# Approximate values from a learned model for materials that may not exist (not first-principles results)

When a-HfO2 with a crystalline HfSc overlayer is calculated with ML-r2SCAN (remark: a learned potential made the glass; this method failed a lab check), the eWF is 3.5 eV.

When a-HfO2 with a crystalline Ni3W overlayer is calculated with ML-r2SCAN (remark: a learned potential made the glass; this method failed a lab check), the eWF is 4.3 eV.

We ran ML-r2SCAN on a-SiO2 with a HfRh overlayer (remark: a learned potential made the glass; this method failed a lab check) and found that its eWF is 3.9 eV.

We ran ML-r2SCAN on a-ZrO2 with a largely disordered HfY overlayer (remark: a learned potential made the glass; this method failed a lab check) and found that its eWF is 3.5 eV.

We ran ML-r2SCAN on a-SiO2 with a Co3Zr overlayer (remark: a learned potential made the glass; this method failed a lab check) and found that its eWF is 3.9 eV.

We ran ML-r2SCAN on a-ZrO2 with a crystalline HfAlC2 overlayer (remark: a learned potential made the glass; this method failed a lab check) and found that its eWF is 3.7 eV.

When crystalline W3La on amorphous HfSiO4 is calculated with ML-r2SCAN (remark: a learned potential made the glass; this method failed a lab check), the eWF is 3.8 eV.

When a-Al2O3 with a Ga overlayer, with 7 interfacial O atoms per nm² is calculated with ML-r2SCAN (remark: a learned potential made the glass; this method failed a lab check), the eWF is 4.8 eV.

We ran ML-r2SCAN on a-SiO2 with a FeV overlayer (remark: a learned potential made the glass; this method failed a lab check) and found that its eWF is 4.0 eV.

We ran ML-r2SCAN on a-Al2O3 with a crystalline TaTi overlayer (remark: a learned potential made the glass; this method failed a lab check) and found that its eWF is 3.8 eV.

We ran ML-r2SCAN on a-ZrO2 with a LaRh overlayer (remark: a learned potential made the glass; this method failed a lab check) and found that its eWF is 3.6 eV.

When a-SiO2 with a WRu overlayer is calculated with ML-r2SCAN (remark: a learned potential made the glass; this method failed a lab check), the eWF is 4.2 eV.

When a-ZrO2 with a crystalline La3Cu overlayer, with 4.5 interfacial O atoms per nm² is calculated with ML-r2SCAN (remark: a learned potential made the glass; this method failed a lab check), the eWF is 3.5 eV.

We ran ML-r2SCAN on a-ZrO2 with an IrSn3 overlayer (remark: a learned potential made the glass; this method failed a lab check) and found that its eWF is 4.2 eV.

We ran ML-r2SCAN on a-ZrO2 with a crystalline VW overlayer (remark: a learned potential made the glass; this method failed a lab check) and found that its eWF is 3.8 eV.

When crystalline MoTaN2 on amorphous ZrO2 with 7 O/nm² between them is calculated with ML-r2SCAN (remark: a learned potential made the glass; this method failed a lab check), the eWF is 5.0 eV.

When a-HfSiO4 with a Mn3Ir overlayer is calculated with ML-r2SCAN (remark: a learned potential made the glass; this method failed a lab check), the eWF is 4.6 eV.

When a-HfO2 with a NbRu overlayer is calculated with ML-r2SCAN (remark: a learned potential made the glass; this method failed a lab check), the eWF is 3.9 eV.

When a-HfO2 with a crystalline HfTa overlayer, with 4.5 interfacial O atoms per nm² is calculated with ML-r2SCAN (remark: a learned potential made the glass; this method failed a lab check), the eWF is 3.6 eV.

We ran ML-r2SCAN on a-ZrO2 with a Sb3Pb overlayer (remark: a learned potential made the glass; this method failed a lab check) and found that its eWF is 4.4 eV.

When a-ZrO2 with a Pt3Fe overlayer is calculated with ML-r2SCAN (remark: a learned potential made the glass; this method failed a lab check), the eWF is 5.0 eV.

We ran ML-r2SCAN on a-HfO2 with a largely disordered TaV overlayer, with 2 interfacial O atoms per nm² (remark: a learned potential made the glass; this method failed a lab check) and found that its eWF is 3.8 eV.

We ran ML-r2SCAN on a-ZrO2 with a Fe3Hf overlayer (remark: a learned potential made the glass; this method failed a lab check) and found that its eWF is 3.9 eV.